Rough figures, taken from calculations and perturbed at random

Si on Hf's site next to Y on Hf's site in HfSiO4 (I41/amd) was studied in approximate HSE06 hybrid DFT, where its (0/-) acceptor level above the valence band equals 1.38 eV.
Within approximate HSE06 hybrid DFT, a Mg_Al center in alpha-alumina (R-3c, rhombohedral) is found to have a (+/0) donor level above the valence band of 0.23 eV.
A V_Al-Ge_Al pair in wurtzite aluminum nitride (P6_3mc, hexagonal) was studied in approximate HSE06 hybrid DFT, where its (+/0) donor level above the valence band equals 1.54 eV.
Within approximate HSE06 hybrid DFT, a F_i-O_F pair in fluorite calcium fluoride is found to have a (0/-) acceptor level above the valence band of 4.24 eV.